Surrogate-model predictions

estimated r2SCAN+rVV10 gives Ni(100) grown on Zr$_2$InN(10$\bar{1}$0) a work of separation of 2.6 J/m^2.
estimated r2SCAN+rVV10 gives InP(110) grown on SrMg$_2$Bi$_2$(0001) a work of separation of 0.8 J/m^2.
estimated r2SCAN+rVV10 gives Im-3m Cr(110) on Pnma ZrPtGe(001) a work of separation of 4 J/m^2.
estimated r2SCAN+rVV10 predicts that Fd-3m SrPd2(100) on P4mm BaTiO3(100) (remark: this method failed a lab check: work of separation) has a work of separation of 1.9 J/m^2.
estimated r2SCAN+rVV10 gives SmRh(111) grown on Nb$_3$Pt(111) a work of separation of 4.1 J/m^2.
estimated r2SCAN+rVV10 gives Mg(10$\bar{1}$0) grown on t-ZrO$_2$(001) (remark: this method failed a lab check: work of separation) a work of separation of 1.1 J/m^2.
estimated r2SCAN+rVV10 gives P63/mmc Tb(10-11) on Fd-3m LiGa(111) a work of separation of 1.7 J/m^2.
estimated r2SCAN+rVV10 gives Pd$_3$Sn(110) grown on LiAlSi(110) (remark: this method failed a lab check: work of separation) a work of separation of 2.9 J/m^2.
estimated r2SCAN+rVV10 predicts that Nb$_3$Pt(110) grown on ScF$_3$(110) (remark: this method failed a lab check: work of separation) has a work of separation of 1.2 J/m^2.
estimated r2SCAN+rVV10 gives AuSn(10$\bar{1}$1) grown on BiSe$_2$(10$\bar{1}$) (remark: this method failed a lab check: work of separation) a work of separation of 1 J/m^2.
estimated r2SCAN+rVV10 gives ScAlN$_2$(100) [wurtzite (11-20)] grown on BaNiF$_6$(11$\bar{2}$0) a work of separation of 2.7 J/m^2.
estimated r2SCAN+rVV10 predicts that Ni$_3$B(001) grown on NiSb(10$\bar{1}$0) has a work of separation of 3 J/m^2.
estimated r2SCAN+rVV10 predicts that Mg$_2$PN$_3$(100) grown on Pb$_2$O$_3$(10$\bar{2}$) has a work of separation of 1.4 J/m^2.
estimated r2SCAN+rVV10 predicts that TiAl(110) grown on Sr$_2$Nb$_5$O$_9$(001) has a work of separation of 2.5 J/m^2.
estimated r2SCAN+rVV10 predicts that Cr(110) grown on Cu(111) has a work of separation of 3.6 J/m^2.
estimated r2SCAN+rVV10 gives YB$_{12}$(111) grown on YbIn(110) a work of separation of 3.4 J/m^2.
estimated r2SCAN+rVV10 gives MoSi$_2$(101) grown on AgScO$_2$(0001) (remark: this method failed a lab check: work of separation) a work of separation of 2.1 J/m^2.
estimated r2SCAN+rVV10 gives MnPt(110) grown on BaMoO$_3$(110) a work of separation of 1.7 J/m^2.
estimated r2SCAN+rVV10 predicts that Rh(001) on N-terminated TaN(0001) (tungsten carbide structure) (remark: this method has passed no lab check, and failed one on pairs that react) has a work of separation of 3.7 J/m^2.
estimated r2SCAN+rVV10 gives Cu(001) on In$_2$O$_3$(11$\bar{2}$0) (corundum structure) (remark: this method failed a lab check: a work of adhesion's change between two substrates) a work of separation of 1.7 J/m^2.
estimated r2SCAN+rVV10 predicts that ZnSe(100) grown on NaInSe$_2$(10$\bar{1}$4) has a work of separation of 0.6 J/m^2.
estimated r2SCAN+rVV10 gives NaScO$_2$(10$\bar{1}$4) grown on hexagonal CdSe(11$\bar{2}$0) a work of separation of 0.3 J/m^2.
estimated r2SCAN+rVV10 gives Immm V3B4(110) on P4/mmm MnPt(001) a work of separation of 4.1 J/m^2.
estimated r2SCAN+rVV10 gives TiRe(110) grown on MgB$_4$(100) (remark: this method failed a lab check: work of separation) a work of separation of 3.5 J/m^2.
estimated r2SCAN+rVV10 predicts that Pm-3m TiRu(100) on Pm-3m CsHgF3(100) (remark: this method failed a lab check: work of separation) has a work of separation of 4.9 J/m^2.
estimated r2SCAN+rVV10 gives NdZn(111) grown on Na$_3$As(0001) (remark: this method failed a lab check: work of separation) a work of separation of 1.3 J/m^2.
estimated r2SCAN+rVV10 predicts that Co$_2$MnSn(111) grown on ZrSi$_2$(010) has a work of separation of 4.4 J/m^2.
estimated r2SCAN+rVV10 predicts that V(111) grown on HfMo$_2$(111) has a work of separation of 5.6 J/m^2.
estimated r2SCAN+rVV10 predicts that AlTi$_4$N$_3$(0001) grown on AlB$_2$(0001) has a work of separation of 7 J/m^2.
estimated r2SCAN+rVV10 predicts that HoRh(110) grown on BaPd(010) has a work of separation of 1.3 J/m^2.
estimated r2SCAN+rVV10 gives Pd$_2$Si(10$\bar{1}$0) grown on triclinic HfZrO$_4$(101) [baddeleyite (-101)] (remark: this method failed a lab check: work of separation) a work of separation of 1.7 J/m^2.
estimated r2SCAN+rVV10 gives TaB(001) grown on MoSe$_2$(0001) (remark: this method failed a lab check: work of separation) a work of separation of 1 J/m^2.